ML-DFT (r2SCAN) predicts that Cu$_{4}$Pa$_{5}$O$_{17}$ in P-1 has an average lattice thermal conductivity κ$_{L}$ at room temperature without isotope scattering (Boltzmann transport equation, r2SCAN) of 3.4 W/(m·K).
ML-DFT (r2SCAN) predicts that Na3Ca3GaAs4 in P63mc (at 300 K) has a phonon thermal conductivity of the isotopically pure crystal of 1.20 W/(m·K).
ML-r²SCAN+rVV10 predicts that La$_{3}$LiSiTe$_{7}$ in P6$_{3}$ (evaluated at temperature T = 300 K) has a phonon thermal conductivity of the isotopically pure crystal of 1.28 W/(m·K).
ML-DFT (r2SCAN) predicts that Sc$_{2}$S$_{3}$ in Pbcn (evaluated at temperature T = 300 K) has a phonon thermal conductivity of the isotopically pure crystal of 4.9 W/(m·K).
ML-DFT (r2SCAN) gives Sr$_{2}$SiO$_{4}$ in Imma (evaluated at temperature T = 300 K) a phonon thermal conductivity of the isotopically pure crystal of 2.12 W/(m·K).
ML-DFT (r2SCAN) predicts that trigonal Ho₇TmSe₁₂ in P321 has an average lattice thermal conductivity κ$_{L}$ at room temperature without isotope scattering (Boltzmann transport equation, r2SCAN) of 1.53 W/(m·K).
ML-r²SCAN+rVV10 gives Sb$_{2}$BaS$_{6}$ in C2/m (evaluated at temperature T = 300 K) a phonon thermal conductivity of the isotopically pure crystal of 2.11 W/(m·K).
ML-r²SCAN+U predicts that SrLaTiMoO$_{6}$ in Pc (evaluated at temperature T = 300 K) has a phonon thermal conductivity of the isotopically pure crystal of 3.9 W/(m·K).
ML-DFT (r2SCAN) gives ScNbN$_{2}$ in P6$_{3}$/mmc (evaluated at temperature T = 300 K) a phonon thermal conductivity of the isotopically pure crystal of 83 W/(m·K).
ML-DFT (r2SCAN) gives Cu2BeSiTeS3 in Cm an average lattice thermal conductivity κ$_{L}$ at room temperature without isotope scattering (Boltzmann transport equation, r2SCAN) of 7.2 W/(m·K).
ML-r²SCAN+rVV10 predicts that MgBeSb$_{4}$ in F222 (evaluated at temperature T = 300 K) has a phonon thermal conductivity of the isotopically pure crystal of 5.2 W/(m·K).
ML-r²SCAN+rVV10 predicts that MgCdTe$_{2}$ in R3m (evaluated at temperature T = 300 K) has a phonon thermal conductivity of the isotopically pure crystal of 5.9 W/(m·K).
ML-r²SCAN+rVV10 gives NdPtBr in P-3m1 an average lattice thermal conductivity κ$_{L}$ at room temperature without isotope scattering (Boltzmann transport equation, r2SCAN) of 1.69 W/(m·K).
ML-DFT (r2SCAN) gives NaYbP$_{2}$O$_{7}$ in P2$_{1}$/c (evaluated at temperature T = 300 K) a phonon thermal conductivity of the isotopically pure crystal of 1.53 W/(m·K).
ML-DFT (r2SCAN) gives CaZr$_{3}$Zn$_{3}$CoBi$_{6}$O$_{20}$ in R3 (evaluated at temperature T = 300 K) a phonon thermal conductivity of the isotopically pure crystal of 1.36 W/(m·K).
ML-DFT (r2SCAN) predicts that Ca5Ta4O15 in P-3c1 (at 300 K) has a phonon thermal conductivity of the isotopically pure crystal of 3.06 W/(m·K).
ML-r²SCAN+rVV10 predicts that Y2AgGaSe5 in Cmc21 (at 300 K) has a phonon thermal conductivity of the isotopically pure crystal of 0.98 W/(m·K).
ML-DFT (r2SCAN) gives MgCdMo$_{3}$O$_{8}$ in P3m1 (temperature: 300) an average lattice thermal conductivity κ$_{L}$ at room temperature without isotope scattering (Boltzmann transport equation, r2SCAN) of 9.7 W/(m·K).
ML-DFT (r2SCAN) gives Mg6SnNb4O18 in R-3m (at 300 K) a phonon thermal conductivity of the isotopically pure crystal of 7.4 W/(m·K).
ML-r²SCAN+rVV10 predicts that Al$_{2}$Sb$_{5}$ in Cmc2$_{1}$ (evaluated at temperature T = 300 K) has a phonon thermal conductivity of the isotopically pure crystal of 4.6 W/(m·K).
ML-r²SCAN+rVV10 predicts that Na$_{3}$InSe$_{3}$ in P2$_{1}$/c (evaluated at temperature T = 300 K) has a phonon thermal conductivity of the isotopically pure crystal of 0.54 W/(m·K).
ML-r²SCAN+U gives Cd$_{2}$ZnSi$_{2}$O$_{7}$ in P-42$_{1}$m (evaluated at temperature T = 300 K) a phonon thermal conductivity of the isotopically pure crystal of 2.59 W/(m·K).
ML-r²SCAN+rVV10 gives InGeSe in R-3m (evaluated at temperature T = 300 K) a phonon thermal conductivity of the isotopically pure crystal of 12.1 W/(m·K).
ML-DFT (r2SCAN) predicts that Be$_{2}$HfSiN$_{4}$ in I-4 (evaluated at temperature T = 300 K) has a phonon thermal conductivity of the isotopically pure crystal of 25.6 W/(m·K).
ML-DFT (r2SCAN) gives LaV$_{4}$BiAu$_{2}$O$_{16}$ in P2$_{1}$/m (evaluated at temperature T = 300 K) a phonon thermal conductivity of the isotopically pure crystal of 1.33 W/(m·K).
ML-DFT (r2SCAN) predicts that Rb2InAlGa4 in P21 (temperature: 300) has an average lattice thermal conductivity κ$_{L}$ at room temperature without isotope scattering (Boltzmann transport equation, r2SCAN) of 1.01 W/(m·K).
ML-DFT (r2SCAN) gives KNb$_{3}$O$_{8}$ in P2$_{1}$/c an average lattice thermal conductivity κ$_{L}$ at room temperature without isotope scattering (Boltzmann transport equation, r2SCAN) of 1.95 W/(m·K).
ML-r²SCAN+rVV10 gives Be$_{5}$S$_{3}$Se$_{2}$ in C2 (temperature: 300) an average lattice thermal conductivity κ$_{L}$ at room temperature without isotope scattering (Boltzmann transport equation, r2SCAN) of 66 W/(m·K).
ML-DFT (r2SCAN) predicts that Ce$_{2}$CdO$_{2}$Se$_{2}$ in P4$_{2}$/nmc (evaluated at temperature T = 300 K) has a phonon thermal conductivity of the isotopically pure crystal of 3.7 W/(m·K).
ML-DFT (r2SCAN) gives SrMn$_{2}$P$_{2}$ in I4/mmm (evaluated at temperature T = 300 K) a phonon thermal conductivity of the isotopically pure crystal of 5.1 W/(m·K).
ML-DFT (r2SCAN) predicts that Zn$_{3}$CdSi$_{3}$Ag$_{8}$GeS$_{16}$ in P1 (evaluated at temperature T = 300 K) has a phonon thermal conductivity of the isotopically pure crystal of 0.47 W/(m·K).
ML-r²SCAN+rVV10 gives CsZrSe$_{4}$ in P4/nbm (evaluated at temperature T = 300 K) a phonon thermal conductivity of the isotopically pure crystal of 1.08 W/(m·K).